1. ZnSiO3 in C2/c, F(O), in the growth that favours it most: ML-r2SCAN with HSE06 band edges (remark: further charges may be stable) defect formation energy E^f for a mid-gap Fermi level -0.1 eV
2. TlAgICl in P3m1, S(i): an ML model of the study of a defect (r2SCAN+rVV10, against HSE06's band edges) (remark: further charges may be stable) energy of formation of the defect with the Fermi energy at the gap centre, in the growth limit that favours it 1.1 eV
3. Cd4CaTe5 in R3m, La(Ca), in the growth that favours it most: ML-r2SCAN+rVV10 with HSE06 band edges (remark: further charges may be stable) defect formation energy E^f for a mid-gap Fermi level 0.2 eV
4. HfSe3 in P21/m, Cl on Se's site, in the growth that favours it most: ML-r2SCAN+rVV10 with HSE06 band edges (remark: further charges may be stable) defect formation energy E^f for a mid-gap Fermi level 0.7 eV
5. C5H8N2O in P-1, O vacancy, in the growth that favours it most: ML-r2SCAN+rVV10 with HSE06 band edges (remark: further charges may be stable) defect formation energy E^f for a mid-gap Fermi level 1.1 eV
6. Mg2HgZnSe4 in I-42m, S(Se), in the growth that favours it most: ML-r2SCAN+rVV10 with HSE06 band edges (remark: further charges may be stable) defect formation energy E^f for a mid-gap Fermi level 0.2 eV
7. BaSiF6 in R-3m, Ni(Si), in the growth that favours it most: ML-r2SCAN with HSE06 band edges (remark: further charges may be stable) defect formation energy E^f for a mid-gap Fermi level -0.8 eV
8. AgP15 in P-1, Se(P), in the growth that favours it most: ML-r2SCAN+rVV10 with HSE06 band edges (remark: further charges may be stable) defect formation energy E^f for a mid-gap Fermi level 0.7 eV